{"formula": "Ir2Sn3O8", "sg": "C2/m", "xc": "ML-HSE06, on the structure from r2SCAN+U", "electronic permittivity": 4.92}
{"formula": "K4FeTe3", "sg": "#9", "xc": "ML-r²SCAN", "hole mass [m_e]": 17.4}
{"formula": "PtCoO2(01-12)/Ge2N2O(110) [Cmc2_1] interface", "xc": "ML-r2SCAN+rVV10", "remark": "this method failed a lab check", "work of separation [J/m²]": 1.74}
{"formula": "amorphous Ti0.73Sr0.27O1.73", "xc": "an ML model of a learned potential", "density [g/cm³]": 4.42}